crystal; symmetry; system; theory; result
Sr5Ta2C2; C2/m; -; ML-r²SCAN+rVV10; daylight through a 10 nm film 49 %
RbGaH3; P-1; absolute temperature 300 K; ML-r2SCAN; isochoric heat capacity 1.3 MJ/(m³ K)
Y2InPt3Ga4; P-4m2; -; ML-r2SCAN; predicted band gap with spin-orbit coupling 0.0 eV
BaAgAl2Ge; Imm2; -; ML-r2SCAN; interband ε2 (5 eV) 5.8